Machine-learning estimates, not calculations

{"compound": "BaB2O4(11-20) [R3c] grown on Cs2O(0001) [R-3m]", "method": "ML-estimated r²SCAN+rVV10", "work of separation W_sep [J/m^2]": 0.3}
{"compound": "CuAu3(111) [Pm-3m] grown on Rb2P3(001) [Fmmm]", "method": "ML-estimated r²SCAN+rVV10", "remark": "this method failed a lab check: work of separation", "work of separation W_sep [J/m^2]": 0.6}
{"compound": "ScB12(110) [Fm-3m] grown on PrHg(110) [Pm-3m]", "method": "ML-estimated r²SCAN+rVV10", "work of separation W_sep [J/m^2]": 3}
{"compound": "PrMg2(110) [Fd-3m] grown on CuAl(11-2) [C2/m]", "method": "ML-estimated r²SCAN+rVV10", "work of separation W_sep [J/m^2]": 2.8}
{"compound": "SrPd5(10-10) [P6/mmm] grown on SrTa2O6(100) [Pnma]", "method": "ML-estimated r²SCAN+rVV10", "remark": "this method failed a lab check: work of separation", "work of separation W_sep [J/m^2]": 1.2}
{"compound": "P42/mnm MoO2(100) on P4/nmm LaCuOS(001)", "method": "ML-estimated r²SCAN+rVV10", "remark": "this method failed a lab check: work of separation", "work of separation W_sep [J/m^2]": 0.8}
{"compound": "TiAl(101) [P4/mmm] grown on Bi2O2S(110) [Pnnm]", "method": "ML-estimated r²SCAN+rVV10", "remark": "this method failed a lab check: work of separation", "work of separation W_sep [J/m^2]": 2.3}
{"compound": "ScGe2(010) [Cmcm] grown on Rb2S3(010) [Cmc21]", "method": "ML-estimated r²SCAN+rVV10", "remark": "this method failed a lab check: work of separation", "work of separation W_sep [J/m^2]": 2}